Machine-learning estimates (not simulated directly):

When Y3SbO3 (100) in #12 (from the bulk band edges) is calculated with ML-HSE06 hybrid DFT, the ionization energy is 2.49 eV.
When the (103) surface of FeNbF6 in P-1 (from the bulk band edges) is calculated with ML-HSE06 hybrid DFT, the ionization energy is 5.98 eV.
When the (20-1) surface of BaCa2V2O8 in P21 (from the bulk band edges) is calculated with ML-HSE06 hybrid DFT, the ionization energy is 7.26 eV.
When chalcopyrite copper iron disulfide (101) (from the bulk band edges) is calculated with ML-HSE06 hybrid DFT, the ionization energy is 6.71 eV.
We ran ML-HSE06 hybrid DFT on SrSb2F12 (1-11) in #2 (from the bulk band edges) and found that its ionization energy is 11.99 eV.
We ran ML-HSE06 hybrid DFT on Ga3Al3MgTe7P2 (100) in #29 (from the bulk band edges) and found that its ionization energy is 5.67 eV.
When CdZnMg2S4 (102) in #121 (from the bulk band edges) is calculated with ML-HSE06 hybrid DFT, the ionization energy is 6.99 eV.
When HoPSe4 (011) in #2 (from the bulk band edges) is calculated with ML-HSE06 hybrid DFT (remark: 4f levels left out), the ionization energy is 6.39 eV.
We ran ML-HSE06 hybrid DFT on ZnSn2F6 (101) in #139 (from the bulk band edges) and found that its ionization energy is 7.19 eV.
We ran ML-HSE06 hybrid DFT on AuCoF5 (011) in #2 (from the bulk band edges) and found that its ionization energy is 9.03 eV.
When WY3N5 (010) in #11 (from the bulk band edges) is calculated with ML-HSE06 hybrid DFT, the ionization energy is 4.17 eV.
When Be3Mn3Te4S2 (11-20) in #186 (from the bulk band edges) is calculated with ML-r2SCAN meta-GGA, the ionization energy is 5.29 eV.
When the (010) surface of Cs2Au2P2Te6 in C2/m (from the bulk band edges) is calculated with ML-r2SCAN+rVV10, the ionization energy is 4.61 eV.
When CrAgAs2S6 (010) in #13 (from the bulk band edges) is calculated with ML-HSE06 hybrid DFT, the ionization energy is 6.15 eV.
When SrV2P4O14 (010) in #2 (from the bulk band edges) is calculated with ML-HSE06 hybrid DFT, the ionization energy is 6.69 eV.
When the (01-18) surface of Ca2Cr3O5 in R-3m (from the bulk band edges) is calculated with ML-r2SCAN meta-GGA, the ionization energy is 2.89 eV.